Neither calculated nor measured, every value below is a machine-learned model's estimate of what the named method would find. Some random noise has been added.

ML-r2SCAN+rVV10 puts the relaxed separation energy per unit area for the Ir(111)/corundum-type Al2O3(01-12) interface with an amount of O equivalent to 0.13 ML (remark: this method failed a lab check: a work of adhesion's change between two substrates) at 1.3 J/m2.
Question: For the Bi(0001)/FeB-type TiSi(210) stack with 4.8e14 Mg atoms per square centimetre between the layers (remark: not checked against measurements), what is the relaxed adhesion energy (work per area to split the interface, minimized over which surface keeps the impurity) in ML-r2SCAN? Answer: 1.1 J/m².
Within the ML-r2SCAN approximation, the relaxed work of adhesion for an interface holding 5.0e14 atoms/cm² of Cr between TiN(001) and OsO2(110) (rutile structure) (remark: not checked against measurements) takes the value 1.2 J/m2.
Checked the ML-r2SCAN energy of segregation (dopant at the optimal interface site minus dopant in the semiconductor) for an interstitial Ni atom placed at the Er5Si3 (Mn5Si3 type)-on-Si(001) interface (remark: an idealized interface) and got about -1.2 eV.
The entry for an extra Al atom between lattice sites and the Na-on-Ge substitution side by side in Ge records the ML-HSE06 pair dissociation energy (energy needed to split the neutral pair into isolated neutral defects) as 4.6 eV.
The table lists the ML-r2SCAN+rVV10 work of separation (relaxed separated slabs minus the joined interface, per unit area, with the impurity on its preferred side) for a layer of Au(111) on a substrate of TiO2-ended SrTiO3(001) (cubic perovskite structure) with H at a dose of 2.2e14 cm^-2 sandwiched between them (remark: this method failed a lab check: a work of adhesion's change between two substrates) as 0.8 J/m2.
For a single vanadium interstitial sitting between the Nb5Si3 (relaxed from COD 1528784) film and the SiGe(001) surface (remark: an idealized interface), ML-r2SCAN gives the segregation energy (energy change on moving the dopant from inside the semiconductor to its most stable interface site) as -1.80 eV.
For the pairing energy (isolated neutral defects minus neutral pair, positive if bound) for a complex of Bi on the O sublattice and substitutional Te on the O site at nearest-neighbour separation in hafnon, HfSiO4, the ML-HSE06 value is 0.5 eV.
For a single Te atom replacing Si at the junction of LaGa2 (relaxed from COD 8101139) and Si(001) (remark: an idealized interface), ML-r2SCAN gives the bulk-to-interface transfer energy (dopant energy at the best interface site minus that in the semiconductor) as -1.24 eV.
The ML-r2SCAN number for the relaxed work of separation (impurity left on the energetically preferred surface) of rock salt-type HfN(001) coated with In(101), with F at 1.00 monolayer coverage at the boundary (remark: not checked against measurements) is 0.34 J/m2.
We report the ML-r2SCAN segregation energy per atom (most stable interface position minus a position inside the semiconductor) for Ge on a host lattice site at an interface site in the WC (WC type)/Si(111) stack (remark: an idealized interface) as 0.1 eV.
The table lists the ML-r2SCAN minimum segregation energy (interface minus semiconductor interior, at the most favourable site) for one Ag atom in an interstitial position at the interface of Pt2Si on Si(110) (remark: an idealized interface) as about -1.01 eV.
For interstitial W at the buried interface of NiSb (NiAs type)-covered Ge(001) (remark: an idealized interface), the segregation energy per atom (most stable interface position minus a position inside the semiconductor) expected from ML-r2SCAN is about -3.7 eV.
The table lists the ML-r2SCAN relaxed interfacial work of separation for the Rh(111)-on-TiO2(101) (rutile structure) interface carrying Cl at a coverage of 0.20 ML (remark: not checked against measurements) as 0.0 J/m2.
The ML-HSE06 data give the defect-pair binding energy for a single Br atom replacing O adjacent to a single C atom replacing O in α-Al2O3 (remark: all defects neutral) as 4.8 eV.
The segregation energy (negative when the best interface site is more stable than a site inside the semiconductor) for the Ni3Sn4 (relaxed from COD 2106093)/Si(001) heterointerface hosting a single Te atom replacing Si (remark: an idealized interface), according to ML-r2SCAN, is about -1.9 eV.
